Values estimated by a neural network for possibly hypothetical materials (not simulated directly):

With ML-r2SCAN+rVV10 with HSE06 band edges, we obtain for the CaNb₂O₆ (010)/AgScO₂ (0001) interface a valence offset (film less substrate) of -3.6 eV.
Calculations on the rhombohedral Ga₂O₃ (101̄1)/cubic ZnS (100) interface with ML-r2SCAN+rVV10 with HSE06 band edges yield a valence offset (film less substrate) of -2.3 eV.
With ML-r2SCAN+rVV10 with HSE06 band edges, we obtain for the SrF₂ (110)/GeAsSe (001) interface a valence offset (film less substrate) of -2.8 eV.
Calculations on the MgCl₂ (0001)/CaP (101̄0) interface with ML-r2SCAN+rVV10 with HSE06 band edges yield a valence offset (film less substrate) of -5.9 eV.